ML-r2SCAN gives MnCr₂Fe₃Sn₁₂ (space group No. 115) a mean linear CTE at 300 K of 15.9 ppm/K.
ML-r2SCAN gives AlGaSbP (space group No. 148) a mean linear CTE at 300 K of 5.5 ppm/K.
ML-r2SCAN, quasi-harmonic to first order predicts that ZnHf₄P₄ (space group No. 1) has a mean linear thermal expansion coefficient at 300 K from r2SCAN of 8.3 ppm/K.
ML-r2SCAN, quasi-harmonic to first order predicts that magnesium hexafluorosilicate (space group No. 148) has a mean linear thermal expansion coefficient at 300 K from r2SCAN of 22.1 ppm/K.
ML-r2SCAN, quasi-harmonic to first order gives SrCa₃Co₈Ge₈ (space group No. 38) a mean linear thermal expansion coefficient at 300 K from r2SCAN of 12.7 ppm/K.
ML-r2SCAN predicts that Sc₄Rh₇Ge₆ (space group No. 229) has a mean linear CTE at 300 K of 9.8 ppm/K.
ML-r2SCAN, quasi-harmonic to first order gives IrZnGa₂ (space group No. 63) a mean linear thermal expansion coefficient at 300 K from r2SCAN of 12.0 ppm/K.
ML-r2SCAN, quasi-harmonic to first order gives Hf₂CCu (space group No. 123) a mean linear thermal expansion coefficient at 300 K from r2SCAN of 7.6 ppm/K.
ML-r2SCAN gives Nb₅Cu₁₀Ge₉ (space group No. 193) a mean linear CTE at 300 K of 12.9 ppm/K.
ML-r2SCAN, quasi-harmonic to first order predicts that Y₄SiC₂ (space group No. 63) has a mean linear thermal expansion coefficient at 300 K from r2SCAN of 8.5 ppm/K.
ML-r2SCAN, quasi-harmonic to first order predicts that La₈Si₄₀Te₃Au₃ (space group No. 150) has a mean linear thermal expansion coefficient at 300 K from r2SCAN of 8.4 ppm/K.
ML-r2SCAN, quasi-harmonic to first order predicts that SrMgPt₂Se₂O₁₂ (space group No. 1) has a mean linear thermal expansion coefficient at 300 K from r2SCAN of 6.4 ppm/K.
ML-r2SCAN, quasi-harmonic to first order gives Ca₂SeS (space group No. 129) a mean linear thermal expansion coefficient at 300 K from r2SCAN of 13.8 ppm/K.
ML-r2SCAN, quasi-harmonic to first order gives HfNb₂C₂ (space group No. 166) a mean linear thermal expansion coefficient at 300 K from r2SCAN of 4.9 ppm/K.
ML-r2SCAN, quasi-harmonic to first order gives K₄ZnSeO₂ (space group No. 2) a mean linear thermal expansion coefficient at 300 K from r2SCAN of 25.9 ppm/K.
ML-r2SCAN, quasi-harmonic to first order gives calcium zirconate (space group No. 62) a mean linear thermal expansion coefficient at 300 K from r2SCAN of 8.4 ppm/K.
ML-r2SCAN, quasi-harmonic to first order predicts that Pt₂Ta₄N₃ (space group No. 194) has a mean linear thermal expansion coefficient at 300 K from r2SCAN of 6.6 ppm/K.
ML-r2SCAN, quasi-harmonic to first order gives CuZn2GaTe4 (space group P1) a mean linear thermal expansion coefficient at 300 K from r2SCAN of 9.6 ppm/K.
ML-r2SCAN+U predicts that Ag4ZnPd3O8 (space group C2/m) has a mean linear CTE at 300 K of 6.8 ppm/K.
ML-r2SCAN, quasi-harmonic to first order gives ZnVS₂ (space group No. 166) a mean linear thermal expansion coefficient at 300 K from r2SCAN of 16.6 ppm/K.
ML-r2SCAN, quasi-harmonic to first order gives Zn₃MoO₆ (space group No. 14) a mean linear thermal expansion coefficient at 300 K from r2SCAN of 10.5 ppm/K.
ML-r2SCAN, quasi-harmonic to first order gives Ca₇Y₁₄TiAg₁₄O₃₇ (space group No. 156) a mean linear thermal expansion coefficient at 300 K from r2SCAN of 4.3 ppm/K.
ML-r2SCAN+rVV10, quasi-harmonic to first order predicts that CeAsTe₂ (space group No. 166) has a mean linear thermal expansion coefficient at 300 K from r2SCAN of 17.7 ppm/K.
ML-r2SCAN gives Cu₂HgS₃ (space group No. 44) a mean linear CTE at 300 K of 8.7 ppm/K.